Estimates, from a fitted model

Columns: ML-estimated formation enthalpy [eV per atom]; ML-estimated thermal conductivity [W/(m K)]
Ba2CrO5: -2.68 1.72
GdCoO2.918S0.05: -2.60 4.09
W0.97Nb0.03O2.941 (P4/nmm): -2.20 7.4
Co3In: 0.02 19.3
BiS: -0.30 0.94
La3NaMo2O8: -2.93 2.63
Na9GaP2Se11: -0.95 0.77
Ru4Eu2O11: -1.85 5.2
Yb2.88Dy0.12Se4: -2.02 1.18
NdIO: -2.98 2.86
NaAs3: -0.19 1.69
Si0.95Ge0.05O2: -3.08 4.72
CuPb3: 0.06 21.0
In2Ga2GeO8 (C2/m): -2.06 7.2
Sn2SF2: -1.58 1.03
SrMn2O3: -2.37 3.56
MgBa2S3: -2.17 1.41
SiPd3: -0.62 10.1
Cu11La3: -0.15 26.5
Cu2KPBr (Cmcm): -0.67 2.80
LuMg3: -0.08 48.7
Cu5Sb2 (Ibam): -0.03 46.0
Na6Ge2O7: -2.03 3.26
CsAs3: -0.32 0.98